Calculated results with some random noise added

wurtzite GaN (P6_3mc, no. 186), complex of Sc incorporated on the Ga sublattice and Zn incorporated on the Ga sublattice (ScGa–ZnGa) by approximate HSE06 hybrid DFT -> binding energy (positive if they attract) (Sc_Ga(0) + Zn_Ga(0) → Sc_Ga–Zn_Ga(0)) 0.5 eV